Properties predicted by machine learning for known or invented materials (not calculations)

With an ML model of a dielectric-dependent hybrid + spin-orbit coupling, we obtain for the NaTa0.75Nb0.25O3–SrZr0.5Sn0.5O3 heterointerface, pseudomorphic on SrSnO3(001) (remark: this method failed a lab check) a hole barrier from NaTa0.75Nb0.25O3 into SrZr0.5Sn0.5O3 of 0.70 eV.
Calculations on Fm-3m CaF2(111) on R-3m RbLaO2(10-14) with ML-r2SCAN+rVV10 with HSE06 band edges yield a hole barrier from CaF2 into RbLaO2 of -4.14 eV.
With ML-r2SCAN+rVV10, we obtain for HfRhZn (space group Cmcm) an estimated band-gap energy of 0.00 eV.
With ML-r2SCAN+rVV10 with HSE06 band edges, we obtain for Ia-3 Y2O3(110) covered by F-43m ScAuSn(100) a hole barrier from ScAuSn into Y2O3 of 3.96 eV.
Calculations on Ge0.41Te0.36Sb0.15As0.08 glass with ML-r2SCAN+rVV10 (remark: a learned potential made the glass) yield a density of 5.56 g/cc.
Calculations on I41/amd Mg2NF(001) covered by Fm-3m ZrO2(111) with ML-r2SCAN+rVV10 with HSE06 band edges yield a hole barrier from ZrO2 into Mg2NF of -2.12 eV.
With ML-r²SCAN, we obtain for an isolated Co solute atom in elemental magnesium (Mg) (space group P63/mmc) a heat of solution with respect to the pure elemental solute of 0.84 eV.
With ML-r²SCAN, we obtain for lanthanum orthoantimonate (LaSbO4) (space group P-1) a static εr of 15.9.
With ML-r2SCAN+rVV10, we obtain for the HfTe2–1L MoTe2 interface a work of adhesion W_adh for rigid separation of 0.27 J/m2.
With ML-HSE, we obtain for the (010) surface of gallium orthotantalate (GaTaO4) (space group C2/m) (from the bulk band edges) a valence band maximum below the vacuum level of 8.29 eV.
With ML-r2SCAN with HSE06's shift, we obtain for amorphous As34Ge16In9Te41 (remark: a learned potential made the glass; this method failed a lab check) an estimated Tauc band gap of 0.65 eV.
With ML-r2SCAN with HSE06 band edges, we obtain for a N_Te center in K3AlTe3 (space group P21/c) (Δμ at the growth limit of lowest defect ΔHf) (remark: further charges may be stable) an E_form (EF at midgap) of 2.62 eV.
Calculations on TiWO5 (space group C2/c) with ML-r²SCAN yield a clamped-ion permittivity ε∞ computed with the r2SCAN functional of 5.36.
With ML-r2SCAN with HSE06 band edges, we obtain for an Al_Mg center in MgZn3S4 (space group P-43m) (Δμ at the growth limit of lowest defect ΔHf) (remark: further charges may be stable) an E_form (EF at midgap) of -0.59 eV.
Calculations on BaMgPF (space group P4/nmm) with ML-r²SCAN (remark: without LO-TO splitting) yield a top zone-centre optical mode of 357 cm^-1.
With ML-HSE, we obtain for BiRuO (space group P2/c) an estimated band-gap energy of 0.00 eV.
With ML-DFT-LDA, we obtain for the (321) surface of Ti6IrBi (space group Pm-3) a surface energy per unit area of 2.03 J/m2.
With ML-r²SCAN, we obtain for Sr6CdZr(BO3)6 (space group R-3) a modulus of elasticity in shear of 41.0 GPa.
With ML-r2SCAN+rVV10 with HSE06 band edges, we obtain for I4/mmm TiAl3(101) on P4/nmm WO3(001) (remark: this method failed a lab check) an Ec − EF at the interface of -0.93 eV.
Calculations on LaRh2 on Ge(110) with ML-r2SCAN with HSE06 band edges (remark: this method failed a lab check) yield an Ec − EF at the interface of 0.58 eV.
With ML-r²SCAN, we obtain for Li2Y7MgSc3B6 (space group I4mm) an ωp of 1.88 eV.
With ML-r²SCAN, we obtain for the interface between crystalline Ir3Ru and Al2O3, with 2 O/nm² at the interface (remark: a learned potential made the glass) a work of adhesion Wad for rigid separation of 1.40 J/m2.
Calculations on S0.57Ge0.25Ta0.18 glass with ML-r2SCAN+D3 (remark: a learned potential made the glass) yield an estimated band gap excluding tail states of 1.92 eV.
With ML-r2SCAN+rVV10, we obtain for C5H7ClNO4PZn (space group P21/c) a mh* of 7.6 mₑ.
Calculations on a-SiO2/(Ca,P)Ox/a-HfO2 (Ca:P = 75:25 in the interlayer) with ML-r²SCAN (remark: a learned potential made the glass; this method failed a lab check; the HfO2 is largely crystalline) yield a Vth shift of -0.708 V.
Calculations on Ni3Sn4 on an AlAs(110) substrate with ML-r²SCAN yield an interfacial energy of 1.02 J/m2.
With ML-r2SCAN+rVV10 with HSE06 band edges, we obtain for TiAl(101) on top of rock salt-type CaO(001) an Ec − EF at the interface of 1.59 eV.
Calculations on Ba2Fe2Ge2C (space group C2/m) with ML-r²SCAN yield an ωp of 1.82 eV.
With ML-r²SCAN, we obtain for Li2SnO3 (space group C2/m) an electron effective mass of 0.46 mₑ.
Calculations on Sr2Ag2SeSF2 (space group P4/nmm) with ML-HSE yield an estimated band-gap energy of 2.07 eV.
Calculations on the (111) surface of Li2AgVO4 (space group Pmn21) with ML-r²SCAN yield a valence band maximum below the vacuum level of 5.50 eV.
With ML-r2SCAN+U, we obtain for Pt4B2S6O25 (space group P-3) a mh* of 11.8 mₑ.